# Properties predicted by machine learning for possibly hypothetical materials

| crystal | space group | system | theory | remark | result |
|---|---|---|---|---|---|
| amorphous SiKGeOx (Si:K:Ge = 70:24:6) | - | - | ML-r2SCAN with HSE06's shift | a learned potential made the glass; this method failed a lab check | estimated Tauc gap 5.95 eV |
| Ba2SrZn3 | P4/mmm | - | ML-r²SCAN | - | plasma energy 4.25 eV |
| RbAg3Se2 | C2/m | - | ML-r²SCAN | - | ion-clamped dielectric constant (r²SCAN) 7.51 |
| Ba3CeSn2PdO11 | P-3m1 | - | ML-r²SCAN | - | estimated bandgap energy 1.75 eV |
| amorphous Sb–Se–S (64 at.% Sb, 15 at.% Se and 21 at.% S) | - | - | ML-r2SCAN+rVV10 | a learned potential made the glass | modulus of elasticity 25.8 GPa |
| RhSnF6 | P-1 | - | ML-HSE | - | estimated bandgap energy 2.82 eV |
| Cs2La2US6 | C2/m | - | ML-HSE | - | estimated bandgap energy 2.77 eV |
| MgCd2S3 | Imm2 | Tb on the Cd site | ML-HSE | further charges may be stable; 4f levels left out | (0/+1) thermodynamic transition level above the valence band edge 2.78 eV |